Surrogate-model predictions

Formula	Functional	Remark	W_sep [J/m2]
Ta6S(100) [C2/c] on top of Ga7Te10(01-12) [R32]	ML-r2SCAN+rVV10	this method failed a lab check: work of separation	2.13
NbAs2(20-1) [C2/m] on top of Pt(100) [Fm-3m]	ML-r2SCAN+rVV10	-	3.56
Pnma PtGe(001) on Cmcm YSi(111)	ML-r2SCAN+rVV10	-	2.21
HoHg(100) [Pm-3m] on top of Na(110) [Im-3m]	ML-r2SCAN+rVV10	-	1.08
Pm-3m HoRh(110) on I222 Ag2BaSnS4(001)	ML-r2SCAN+rVV10	this method failed a lab check: work of separation	1.99
Fm-3m NdTe(100) on Pnma LaAsTe(101)	ML-r2SCAN+rVV10	this method failed a lab check: work of separation	0.7
Fm-3m TiN(100) on I4/mmm Pt2Si(112)	ML-r2SCAN+rVV10	-	1.81
Pt2Si(112) [I4/mmm] on top of CrB4(101) [Pnnm]	ML-r2SCAN+rVV10	-	2.94
P-3m1 TiSe2(0001) on I-42m Cu2ZnGeSe4(101)	ML-r2SCAN+rVV10	this method failed a lab check: work of separation	0.28
Ir3Si4(100) [Pnma] on top of NbIr(100) [P4/mmm]	ML-r2SCAN+rVV10	-	5.09
TmAu(111) [Pm-3m] on top of Cs2PtC2(10-10) [P-3m1]	ML-r2SCAN+rVV10	this method failed a lab check: work of separation	0.55
TbAs(100) [Fm-3m] on top of SrSi6N8(100) [Imm2]	ML-r2SCAN+rVV10	this method failed a lab check: work of separation	1.43
Ru(0001) [P63/mmc] on top of BeTe(111)B [F-43m]	ML-r2SCAN+rVV10	this method failed a lab check: work of separation	1.88
Ga2O3(10-11) [R-3c] on top of Sr4P2O(001) [I4/mmm]	ML-r2SCAN+rVV10	-	1.75
Pa-3 PdAs2(100) on I-42d AgAlSe2(101)	ML-r2SCAN+rVV10	this method failed a lab check: work of separation	0.8
ZrGeO4(001) [I41/a] on top of ZrO2(110) [Pca21]	ML-r2SCAN+rVV10	-	1.98